Machine-learning estimates, not calculations

Fm-3m NaH(100) on Pm-3m CsHgF3(100)
functional: ML-r²SCAN+rVV10
work of separation: 1.37 J/m²